Learned estimates of DFT results:

According to ML-r2SCAN+rVV10, Al2TeSe4 (I4/m) (at 300 K) has a lattice thermal conductivity at a grain size of 100 nm of 3.00 W/m-K.